Zr10Zn3Ag2Pt15 in Immm by ML-r²SCAN => Fermi-level density of states 0.410 per eV per atom
Al$_{3}$CaPd in No. 107 by ML-r²SCAN => Fermi-level density of states 0.404 per eV per atom
Ca2Zn4Ag9Au7 in Cmm2 by ML-r²SCAN => Fermi-level density of states 0.294 per eV per atom
Cr$_{2}$PdRh$_{9}$ in No. 123 by ML-r²SCAN => Fermi-level density of states 1.02 per eV per atom
CrFe$_{3}$S$_{6}$ in No. 146 by ML-r²SCAN+rVV10 => Fermi-level density of states 0.158 per eV per atom
Al$_{23}$Mn$_{4}$ in No. 194 by ML-r²SCAN => Fermi-level density of states 0.343 per eV per atom
Au$_{3}$Co$_{4}$ in No. 139 by ML-r²SCAN => Fermi-level density of states 0.596 per eV per atom
Ge$_{3}$SbSe$_{4}$ in No. 31 by ML-r²SCAN => Fermi-level density of states 0.212 per eV per atom
As$_{2}$Pt$_{2}$Sc in No. 63 by ML-r²SCAN => Fermi-level density of states 0.336 per eV per atom
CoLaPdSb$_{2}$ in No. 25 by ML-r²SCAN => Fermi-level density of states 0.353 per eV per atom
Bi$_{5}$FN$_{4}$ in No. 71 by ML-r²SCAN => Fermi-level density of states 0.217 per eV per atom
Al$_{18}$Pd$_{2}$Ti$_{2}$Y in No. 2 by ML-r²SCAN => Fermi-level density of states 0.337 per eV per atom
HfCoPtAu in F-43m by ML-r²SCAN => Fermi-level density of states 0.349 per eV per atom
Bi$_{14}$SiZn in No. 38 by ML-r²SCAN => Fermi-level density of states 0.353 per eV per atom
AgY$_{4}$ in No. 15 by ML-r²SCAN => Fermi-level density of states 0.98 per eV per atom
In$_{3}$Mg$_{4}$ in No. 12 by ML-r²SCAN => Fermi-level density of states 0.383 per eV per atom